monoclinic HfO2 (10-1) covered by cubic HfW2 (111) was studied in ML-r2SCAN+rVV10 (remark: this method failed a lab check), where its work per unit area to separate the interface into two free surfaces equals 2.64 J/m².
Fm-3m TiC(100) on P-1 Ca2V2O7(101) was studied in ML-r2SCAN+rVV10 (remark: this method failed a lab check), where its work per unit area to separate the interface into two free surfaces equals 0.68 J/m².
Within ML-r2SCAN+rVV10, cubic AgCl (100) covered by trigonal SiO2 (10-10), fit 4 (remark: this method failed a lab check) is found to have a work per unit area to separate the interface into two free surfaces of 1.38 J/m².
Within ML-r2SCAN+rVV10, hexagonal BaAg5 (0001) covered by hexagonal AuSn (0001) (remark: this method failed a lab check) is found to have a work per unit area to separate the interface into two free surfaces of 1.98 J/m².